Surrogate-model predictions

## cubic Co2MnGa (110) on face-centered cubic Pt (111)
surrogate r2SCAN+rVV10 results
work of separation: 4.71 J/m^2

## face-centered cubic Pd (110) on α-Ga (001)
surrogate r2SCAN+rVV10 results
work of separation: 4.06 J/m^2

## cubic Ar (100) on M-GdNbO4 (110)
surrogate r2SCAN+rVV10 results
work of separation: 0.16 J/m^2

## orthorhombic Sr2Nb2O7 (010) on cubic GaP (110)
surrogate r2SCAN+rVV10 results
work of separation: 0.93 J/m^2

## Sr (001) coating on Ga2O3 (11−20) (corundum structure)
surrogate r2SCAN+rVV10 results
remark: this method failed a lab check: a work of adhesion's change between two substrates
work of separation: 1.86 J/m^2

## P6222 NbSi2(10-11) on P-6m2 NbN(10-11)
surrogate r2SCAN+rVV10 results
work of separation: 3.52 J/m^2

## Cmcm ScGe(010) on P63/mmc Be(0001)
surrogate r2SCAN+rVV10 results
work of separation: 2.24 J/m^2

## monoclinic Pt3Si (11-1) on t-HfO2 (101)
surrogate r2SCAN+rVV10 results
remark: this method failed a lab check: work of separation
work of separation: 1.15 J/m^2

## rutile-type RuO2 (101) on γ-Ni (110)
surrogate r2SCAN+rVV10 results
work of separation: 2.56 J/m^2

## body-centered cubic Na (110) on t-HfO2 (100)
surrogate r2SCAN+rVV10 results
remark: this method failed a lab check: work of separation
work of separation: 0.72 J/m^2

## tetragonal TiAl3 (001) on trigonal MgBr2 (0001)
surrogate r2SCAN+rVV10 results
remark: this method failed a lab check: work of separation
work of separation: 0.37 J/m^2

## cubic V3Sn (100) on orthorhombic perovskite SrNbO3 (010)
surrogate r2SCAN+rVV10 results
work of separation: 2.67 J/m^2

## CsCl-type HoRh (100) on hexagonal Pt2Si3 (0001)
surrogate r2SCAN+rVV10 results
work of separation: 4.34 J/m^2

## cubic ZnSe (111)A on cubic SrF2 (111)
surrogate r2SCAN+rVV10 results
work of separation: 0.63 J/m^2

## hexagonal CuS (0001) on L12 TmIn3 (110)
surrogate r2SCAN+rVV10 results
work of separation: 2.04 J/m^2

## Rh (111) coating on ZnF2 (100) (rutile type)
surrogate r2SCAN+rVV10 results
remark: this method has passed no lab check, and failed one on pairs that react
work of separation: 0.64 J/m^2

## cubic Fe (111) on face-centered cubic Pd (110)
surrogate r2SCAN+rVV10 results
work of separation: 4.02 J/m^2

## cubic InAs (111)A on B3 AlSb (111)A
surrogate r2SCAN+rVV10 results
work of separation: 1.51 J/m^2

## fcc Cu (111) on orthorhombic Sr3P4 (010)
surrogate r2SCAN+rVV10 results
remark: this method failed a lab check: work of separation
work of separation: 1.36 J/m^2

## tetragonal Pr2O2Te (101) on tetragonal LuVO4 (100)
surrogate r2SCAN+rVV10 results
work of separation: 0.72 J/m^2

## trigonal Ta2C (01-11) on tetragonal AlInP2 (100) [zincblende (110)]
surrogate r2SCAN+rVV10 results
remark: this method failed a lab check: work of separation
work of separation: 2.36 J/m^2

## 3C-Ag (100) on orthorhombic Sc2Se3 (001)
surrogate r2SCAN+rVV10 results
remark: this method failed a lab check: work of separation
work of separation: 0.89 J/m^2

## cubic TaC (100) on trigonal CaMg2As2 (0001)
surrogate r2SCAN+rVV10 results
remark: this method failed a lab check: work of separation
work of separation: 0.92 J/m^2

## hexagonal Zr5Si3 (10-10) on hexagonal NbN (10-11)
surrogate r2SCAN+rVV10 results
work of separation: 3.6 J/m^2

## P63/mmc Nb2GaC(0001) on P-3m1 CaMg2As2(0001)
surrogate r2SCAN+rVV10 results
remark: this method failed a lab check: work of separation
work of separation: 1.76 J/m^2

## P-Ti3AlC (110) on hexagonal NiAs (10-10)
surrogate r2SCAN+rVV10 results
work of separation: 4.16 J/m^2

## orthorhombic CaSnO3 (001) on cubic SrTiO3 (110)
surrogate r2SCAN+rVV10 results
work of separation: 2.96 J/m^2

## tetragonal PrOCl (001) on B1 LiF (100)
surrogate r2SCAN+rVV10 results
work of separation: 0.26 J/m^2

## Pmmn RuB2(001) on P41212 MgAs4(100)
surrogate r2SCAN+rVV10 results
remark: this method failed a lab check: work of separation
work of separation: 2.02 J/m^2

## cubic Nb3Sn (100) on hexagonal Zr5Si3 (10-10)
surrogate r2SCAN+rVV10 results
work of separation: 3.68 J/m^2

## hexagonal PtSn (10-10) on cubic LaS (100)
surrogate r2SCAN+rVV10 results
work of separation: 1.57 J/m^2

## Pnma MoGe2(001) on I4/mcm Mo5Si3(101)
surrogate r2SCAN+rVV10 results
work of separation: 3.97 J/m^2